Estimates from a network trained on simulations for real and hypothetical materials (not first-principles results).

Calculations on Ag8Ru8O27 [R3m] with ML-r2SCAN yield a G-modulus of 79 GPa.